Q: What does ML-r2SCAN+rVV10 give for the Ti(0001) (P63/mmc)/SbI3(0001) (R-3) interface (remark: this method failed a lab check)?
A: The work per unit area to separate the interface into two free surfaces is 2.02 J m⁻².

Q: What does ML-r2SCAN+rVV10 give for the Ba4Sb2O(001) (I4/mmm)/MgO(100) (Fm-3m) interface (remark: this method failed a lab check)?
A: The work per unit area to separate the interface into two free surfaces is 0.44 J m⁻².

Q: What does ML-r2SCAN+rVV10 give for the NaHoS2(10-14) (R-3m)/ScAuSn(110) (F-43m) interface (remark: this method failed a lab check)?
A: The work per unit area to separate the interface into two free surfaces is 0.89 J m⁻².

Task: estimate the ML-r2SCAN+rVV10 result for R-3m RbDyS2(10-14) on F-43m ErAuSn(110), fit 2 (remark: this method failed a lab check).
Answer: work per unit area to separate the interface into two free surfaces 0.88 J m⁻²